Estimates for ideal, clean interfaces

Within ML-predicted r²SCAN+rVV10, the interface between zirconium (0001) and Sn-terminated titanium tin carbide (0001) (remark: this method has passed no lab check, and failed one on pairs that react) is found to have a work of separation W_sep of 3.42 J m-2.
P4/nmm CuMnAs (001) on Fd-3m dititanium carbide (100) was studied in ML-predicted r²SCAN+rVV10, where its work of separation W_sep equals 3.14 J m-2.
Within ML-predicted r²SCAN+rVV10, Fm-3m copper (100) on I4/mcm copper dialuminide (110) is found to have a work of separation W_sep of 3.04 J m-2.
Fm-3m Al(111) on P63/mmc CaIn2P2(0001) was studied in ML-predicted r²SCAN+rVV10 (remark: this method failed a lab check: work of separation), where its work of separation W_sep equals 1.55 J m-2.
Within ML-predicted r²SCAN+rVV10, Fm-3m lithium sulfide (110) on I4/mmm barium orthostannate (001) is found to have a work of separation W_sep of 0.65 J m-2.
Pnma titanium monoboride (101) on P4/mmm CoPt (101) was studied in ML-predicted r²SCAN+rVV10, where its work of separation W_sep equals 4.64 J m-2.
Cmme Pb2OClF (010) on Fm-3m calcium sulfide (100) was studied in ML-predicted r²SCAN+rVV10, where its work of separation W_sep equals 0.44 J m-2.
P4/mmm NbIr (101) on Fm-3m strontium sulfide (100) was studied in ML-predicted r²SCAN+rVV10 (remark: this method failed a lab check: work of separation), where its work of separation W_sep equals 1.14 J m-2.
Cmcm Hf3AlN (001) on P-3m1 MgBe2N2 (0001) was studied in ML-predicted r²SCAN+rVV10 (remark: this method failed a lab check: work of separation), where its work of separation W_sep equals 1.15 J m-2.
P42/mnm tantalum dioxide (101) on P63/mmc AuSn (0001) was studied in ML-predicted r²SCAN+rVV10, where its work of separation W_sep equals 1.74 J m-2.
P6/mmm yttrium disilicide (10-11) on P-3m1 platinum disulfide (0001) was studied in ML-predicted r²SCAN+rVV10 (remark: this method failed a lab check: work of separation), where its work of separation W_sep equals 0.62 J m-2.
Im-3m vanadium (100) on Pnma SrCaSi (001) was studied in ML-predicted r²SCAN+rVV10 (remark: this method failed a lab check: work of separation), where its work of separation W_sep equals 1.77 J m-2.
C2/m cobalt monogermanide (100) on R-3c alumina (01-12) was studied in ML-predicted r²SCAN+rVV10 (remark: this method failed a lab check: work of separation), where its work of separation W_sep equals 0.97 J m-2.
I4/mmm Ba2HfS4(110) on P3m1 CuScS2(11-20) was studied in ML-predicted r²SCAN+rVV10, where its work of separation W_sep equals 0.83 J m-2.
P6/mmm YSi2(10-10) on Fdd2 Sr3As4(110) was studied in ML-predicted r²SCAN+rVV10 (remark: this method failed a lab check: work of separation), where its work of separation W_sep equals 1.06 J m-2.
Within ML-predicted r²SCAN+rVV10, Pm-3m ZrIr3 (100) on R-3m KYS2 (10-14) (remark: this method failed a lab check: work of separation) is found to have a work of separation W_sep of 1.7 J m-2.
Within ML-predicted r²SCAN+rVV10, I-4 Ti3Ge (101) on Pmmn copper monotelluride (001) is found to have a work of separation W_sep of 1.85 J m-2.
Fd-3m Si(100) on R-3m RbLaO2(0001) was studied in ML-predicted r²SCAN+rVV10, where its work of separation W_sep equals 0.46 J m-2.
Within ML-predicted r²SCAN+rVV10, P63/mmc titanium (0001) on P21212 Pd7Se4 (010) is found to have a work of separation W_sep of 4.17 J m-2.
P-6m2 gallium selenide (0001) on Pmc21 InGaN2 (110) [wurtzite (10-10)] was studied in ML-predicted r²SCAN+rVV10, where its work of separation W_sep equals 0.44 J m-2.
P63/mmc niobium diselenide (0001) on Pnma SRO (010) was studied in ML-predicted r²SCAN+rVV10, where its work of separation W_sep equals 0.98 J m-2.
Within ML-predicted r²SCAN+rVV10, R-3m antimony (0001) on Pm-3n niobium-tin (100) is found to have a work of separation W_sep of 2.11 J m-2.
Within ML-predicted r²SCAN+rVV10, the interface between iridium (111) and BaO-terminated barium zirconate (001) (remark: this method failed a lab check: a work of adhesion's change between two substrates) is found to have a work of separation W_sep of 0.94 J m-2.
P4/nmm Ba2OTe (001) on Pnma calcium titanate (010) was studied in ML-predicted r²SCAN+rVV10, where its work of separation W_sep equals 0.55 J m-2.